Surrogate-model predictions

Q: What does estimated r2SCAN+rVV10 give for Tl(0001) on N-terminated Ta$_{2}$N(11−21) (remark: this method has passed no lab check, and failed one on pairs that react)?
A: The work of separation is 0.9 J/m².

Q: What does estimated r2SCAN+rVV10 give for Al(110)/TiO(201)?
A: The work of separation is 1.88 J/m².

Task: estimate the estimated r2SCAN+rVV10 result for LaZn(110)/GdGaO$_{3}$(100) (remark: this method failed a lab check: work of separation).
Answer: work of separation 1.91 J/m²

Q: What does estimated r2SCAN+rVV10 give for Pd$_{4}$S(100)/Fe(100)?
A: The work of separation is 3.27 J/m².

Task: estimate the estimated r2SCAN+rVV10 result for cubic CdSe(110)/GdGaO$_{3}$(001).
Answer: work of separation 0.7 J/m²

Q: What does estimated r2SCAN+rVV10 give for Nb$_{3}$Au(110)/CrB$_{4}$(100)?
A: The work of separation is 6 J/m².

Task: estimate the estimated r2SCAN+rVV10 result for MoP$_{2}$(010)/NaF(100) (remark: this method failed a lab check: work of separation).
Answer: work of separation 0.24 J/m²

Task: estimate the estimated r2SCAN+rVV10 result for RuAs$_{2}$(010)/KErTe$_{2}$(10-14).
Answer: work of separation 0.58 J/m²

Task: estimate the estimated r2SCAN+rVV10 result for SiTe$_{2}$(0001)/CaZn$_{2}$As$_{2}$(10-11) (remark: this method failed a lab check: work of separation).
Answer: work of separation 0.44 J/m²

Q: What does estimated r2SCAN+rVV10 give for Ba$_{2}$ZnAs$_{2}$(010)/MgBr$_{2}$(0001)?
A: The work of separation is 0.34 J/m².

Q: What does estimated r2SCAN+rVV10 give for Ag$_{2}$F(10-10)/YPt$_{3}$(100)?
A: The work of separation is 2.78 J/m².

Task: estimate the estimated r2SCAN+rVV10 result for P63/mmc Ti2InN(0001) on R-3m KLaO2(0001) (remark: this method failed a lab check: work of separation).
Answer: work of separation 0.49 J/m²